A fitted model's guesses for known or invented materials

With ML-DFT (r2SCAN), we obtain for a (010) slab of SrYSc2N4 (strontium yttrium scandium nitride) (space group Imma) a surface energy per unit area of 0.81 J m⁻². Calculations on caesium silver bismuth bromide double perovskite with ML-r2SCAN+rVV10 yield a CBM effective mass of 0.30 mₑ.